* Ni3Ge/β-Ga2O3(100): ML-DFT (r2SCAN) specific interfacial energy 1.92 J/m^2
* Gd(O2)F2 in No. 12: ML-hybrid DFT (HSE06) estimated energy gap 3.22 eV
* Sn3AlPSe3 in Pmc21, (010) surface: ML-DFT (r2SCAN) ionization energy 4.69 eV
* amorphous Ga0.6Al0.4O1.5 deposited on Si: ML-r2SCAN with hybrid band edges (remark: a learned potential made the glass; this method failed a lab check) electron barrier height 0.01 eV
* V2Ga5/BAs(110): ML-r2SCAN with HSE06 band edges (remark: this method failed a lab check) n-type SBH 1.47 eV
* HfW2/ZnTe(110): ML-DFT (r2SCAN) specific interfacial energy 1.08 J/m^2
* amorphous lanthanum titanium yttrium oxide (La0.79Ti0.11Y0.1O1.555): ML-r2SCAN with HSE06's shift (remark: a learned potential made the glass; this method failed a lab check) estimated Tauc gap 4.70 eV
* LiMgScBi in I-4m2, (100) surface: ML-DFT (r2SCAN) E_vac − E_F 3.45 eV
* LaSe2I2 in P-1: ML-r2SCAN and r2SCAN+rVV10 static relative permittivity 8.4
* In0.0625Al0.9375As0.6875Sb0.3125/InP interface, (110) orientation, at the in-plane lattice constant of CdS0.625Se0.375: ML-HSE06 with spin–orbit coupling (remark: this method failed a lab check) CBO (InP relative to In0.0625Al0.9375As0.6875Sb0.3125) -0.70 eV
* Zn12SnGe5O24 in P1: ML-DFT (r2SCAN) isotopically pure average lattice thermal conductivity at 300 K (r2SCAN, BTE) 6.7 W/(m K)
* ordered CaZr0.5Ti0.5SiO5 in No. 2, point defect La_Ca: ML-r2SCAN with HSE06 band edges (remark: further charges may be stable) transition level ε(0/+1) measured from the VBM 3.93 eV
* Nb2CS2/single-layer BiOBr contact: ML-r2SCAN+rVV10 with HSE06 band edges (remark: this method failed a lab check) n-type SBH 0.86 eV
* amorphous tantalum lithium silicon oxide (Li/(Ta+Li+Si) = 0.29, Si/(Ta+Li+Si) = 0.11): ML-r2SCAN with HSE06's shift (remark: a learned potential made the glass; this method failed a lab check) estimated Tauc gap 4.81 eV
* SrAgAs in No. 194, (10-11) face, from the bulk band edges: ML-hybrid DFT (HSE06) ionization energy 2.50 eV
* a-AlSiScON (20 at.% Al, 17.3 at.% Si, 2 at.% Sc, 47.4 at.% O and 13.4 at.% N): ML-hybrid DFT (HSE06) (remark: a learned potential made the glass) estimated gap with tail states 4.47 eV